| compound | space group | theory | DOS at EF [per eV per atom] |
|---|---|---|---|
| Ti6SiIn | Pm-3 | ML-r²SCAN | 0.95 |
| tetragonal Ca₂CoCu₈ | P4/mmm, #123 | ML-r²SCAN | 0.401 |
| tetragonal Zr₅Al₂Pt | I4/mcm, #140 | ML-r²SCAN | 0.90 |
| rhombohedral Sr₂Mg₉Al₇Ni₃₂ | R3m, #160 | ML-r²SCAN | 0.70 |